Surrogate-model predictions for real and hypothetical materials.

crystalline ReZr on amorphous SiO2 | ML-DFT (r2SCAN) (remark: a learned potential made the glass) | work of separation W$_{sep}$ without relaxation 3.08 J m⁻²
film of crystalline HfWN$_2$ on a-ZrO$_2$ | ML-DFT (r2SCAN) (remark: a learned potential made the glass) | work of separation W$_{sep}$ without relaxation 1.49 J m⁻²
film of Lu$_3$Tc on a-HfO$_2$ | ML-DFT (r2SCAN) (remark: a learned potential made the glass) | work of separation W$_{sep}$ without relaxation 3.70 J m⁻²
film of PdNi on a-ZrO$_2$ | ML-DFT (r2SCAN) (remark: a learned potential made the glass) | work of separation W$_{sep}$ without relaxation 1.51 J m⁻²
film of ScMo on a-Al$_2$O$_3$ | ML-DFT (r2SCAN) (remark: a learned potential made the glass) | work of separation W$_{sep}$ without relaxation 3.68 J m⁻²
film of crystalline IrW on a-ZrO$_2$ | ML-DFT (r2SCAN) (remark: a learned potential made the glass) | work of separation W$_{sep}$ without relaxation 3.13 J m⁻²
film of Ru$_3$Ti on a-Al$_2$O$_3$ | ML-DFT (r2SCAN) (remark: a learned potential made the glass) | work of separation W$_{sep}$ without relaxation 2.26 J m⁻²
film of largely disordered IrSc on a-SiO$_2$ | ML-DFT (r2SCAN) (remark: a learned potential made the glass) | work of separation W$_{sep}$ without relaxation 3.37 J m⁻²
film of crystalline Au$_3$Pt on a-HfO$_2$, with 4.5 interfacial O atoms per nm² | ML-DFT (r2SCAN) (remark: a learned potential made the glass) | work of separation W$_{sep}$ without relaxation 2.30 J m⁻²
film of crystalline MoLaN$_2$ on a-ZrO$_2$, with 4.5 interfacial O atoms per nm² | ML-DFT (r2SCAN) (remark: a learned potential made the glass) | work of separation W$_{sep}$ without relaxation 4.01 J m⁻²
film of largely disordered Cd$_3$Ca on a-HfSiO$_4$ | ML-DFT (r2SCAN) (remark: a learned potential made the glass) | work of separation W$_{sep}$ without relaxation 1.70 J m⁻²
film of Sb$_3$Al on a-ZrO$_2$ | ML-DFT (r2SCAN) (remark: a learned potential made the glass) | work of separation W$_{sep}$ without relaxation 1.38 J m⁻²
film of crystalline MoZr on a-HfO$_2$, with 4.5 interfacial O atoms per nm² | ML-DFT (r2SCAN) (remark: a learned potential made the glass) | work of separation W$_{sep}$ without relaxation 3.50 J m⁻²
film of Mg$_3$Ag on a-Al$_2$O$_3$ | ML-DFT (r2SCAN) (remark: a learned potential made the glass) | work of separation W$_{sep}$ without relaxation 1.63 J m⁻²
film of crystalline Mo$_3$ZnC$_4$ on a-ZrO$_2$, with 7 interfacial O atoms per nm² | ML-DFT (r2SCAN) (remark: a learned potential made the glass) | work of separation W$_{sep}$ without relaxation 2.92 J m⁻²
film of crystalline Ti$_3$HfN$_4$ on a-ZrO$_2$ | ML-DFT (r2SCAN) (remark: a learned potential made the glass) | work of separation W$_{sep}$ without relaxation 2.23 J m⁻²
film of largely disordered SrZr on a-Al$_2$O$_3$, with 7 interfacial O atoms per nm² | ML-DFT (r2SCAN) (remark: a learned potential made the glass) | work of separation W$_{sep}$ without relaxation 2.65 J m⁻²
film of V$_3$Pd on a-SiO$_2$ | ML-DFT (r2SCAN) (remark: a learned potential made the glass) | work of separation W$_{sep}$ without relaxation 1.28 J m⁻²
film of Zr$_3$Rh on a-HfO$_2$ | ML-DFT (r2SCAN) (remark: a learned potential made the glass) | work of separation W$_{sep}$ without relaxation 3.51 J m⁻²
film of Ni$_3$Bi on a-HfSiO$_4$ | ML-DFT (r2SCAN) (remark: a learned potential made the glass) | work of separation W$_{sep}$ without relaxation 0.16 J m⁻²
AlNb on amorphous Al2O3 | ML-DFT (r2SCAN) (remark: a learned potential made the glass) | work of separation W$_{sep}$ without relaxation 1.69 J m⁻²
film of crystalline MoZr on a-HfO$_2$ | ML-DFT (r2SCAN) (remark: a learned potential made the glass) | work of separation W$_{sep}$ without relaxation 3.47 J m⁻²
crystalline Mo3ZrN4 on amorphous Al2O3 with 2 O/nm² between them | ML-DFT (r2SCAN) (remark: a learned potential made the glass) | work of separation W$_{sep}$ without relaxation 2.98 J m⁻²
film of AuSi$_3$ on a-ZrO$_2$ | ML-DFT (r2SCAN) (remark: a learned potential made the glass) | work of separation W$_{sep}$ without relaxation 2.09 J m⁻²